Learned estimates of DFT results (not first-principles results):

hexagonal MoS2(0001)/orthorhombic BaI2(100); ML-r2SCAN+rVV10 with HSE06 band edges; valence offset (film less substrate): 1.13 eV
Zn2Ba3Li2N4 (0001) (P-3m1); ML-RPBE; adsorption energy of H by RPBE: -0.50 eV
TiNi3 contact to Si(111), with Be segregated at the interface; ML-DFT (r2SCAN); interface energy: 0.39 J/m²
Ga4Si3As4Se4Cl (C2/m); ML-r2SCAN+rVV10 (remark: without LO-TO splitting); top optical phonon: 501 cm⁻¹
a-ZrO2–WO3–Y2O3 (69.1 mol% ZrO2, 26.2 mol% WO3, 4.7 mol% Y2O3); ML-r2SCAN with HSE06's shift (remark: a learned potential made the glass; this method failed a lab check); estimated Tauc gap: 4.24 eV
Li2In2TeS3 (C2), Li vacancy; ML-hybrid DFT (HSE06) (remark: further charges may be stable); transition level above valence band (0/-1): 0.64 eV
ThIr2Sn (P63/mmc), (11-20) surface; ML-DFT (r2SCAN); work function: 3.96 eV
Cu3Au(111) coating on C-ended antiperovskite-structured Ti3AlC(001); ML-r2SCAN+rVV10 (remark: this method failed a lab check); work of separation: 2.96 J/m²
C8H6CaCl2N4 (Cmcm); ML-r2SCAN+rVV10; hole mass: 3.08 m_e
cubic SnTe(100)/tetragonal Ba2ZrO4(001); ML-r2SCAN+rVV10 with HSE06 band edges; valence offset (film less substrate): 2.88 eV
Sc contact to In2AsP(001); ML-DFT (r2SCAN); interface energy: -3.08 J/m²
Ba2BiSbO6 (C2/m), Sb migration by the vacancy mechanism, charge: 2, path: the easiest; ML-HSE06 on a learned potential's paths; migration barrier: 2.54 eV
ZrCuTe4 (P2/m); ML-r2SCAN+rVV10; bulk modulus: 31.1 GPa
NOSbF6 (I213); ML-r2SCAN+rVV10; shear modulus: 12.1 GPa
Ag5GaBaBr8Cl2 (C2/m); ML-r2SCAN+rVV10; hole mass: 1.06 m_e
Nb8In7KF48 (R-3); ML-DFT (r2SCAN); estimated band gap: 3.08 eV
Zn(10-10) contact to 1L-Bi2Te3; ML-r2SCAN+rVV10; unrelaxed work of separation: 0.42 J/m²
NaRaYB2O6 (R-3); ML-DFT (r2SCAN); estimated band gap: 4.63 eV
junction between GaAs1−xSbx (x = 0.8125) and In0.75Ga0.25As0.1875P0.8125 (substrate: GaAs(001)); ML-HSE06 + SOC (remark: this method failed a lab check); hole barrier from the first layer into the second: 1.18 eV
junction between GaAs1−xSbx (x = 0.5625) and In0.3125Al0.3125Ga0.375Sb (substrate: GaSb(110)); ML-HSE06 + SOC (remark: this method failed a lab check); electron barrier from the first layer into the second: 0.80 eV
A15 Nb3Te(100)/cubic MgAl2O4(100) interface; ML-r2SCAN+rVV10 (remark: this method failed a lab check); work of separation: 2.67 J/m²
Cu3Nb3Se4O2 (R-3m), vacancy on the Cu sublattice (V_Cu); ML-r2SCAN with HSE06 band edges (remark: further charges may be stable); transition level above valence band (0/-1): 0.04 eV
a-Hf0.9Al0.1O1.95/GaN gate stack; ML-r2SCAN with hybrid band edges (remark: a learned potential made the glass; this method failed a lab check); electron barrier: 1.96 eV
Th10MgTe4Ru3 (P-3m1); ML-DFT (r2SCAN); bulk modulus: 74 GPa